According to ML-DFT (r2SCAN), Mg4Pd4Ni5 in I4/m has an ε″ (interband, 0.5 eV) of 93. At the ML-DFT (r2SCAN) level, B2CaIr2 in P4/nmm shows an ε″ (interband, 0.5 eV) of 27.0.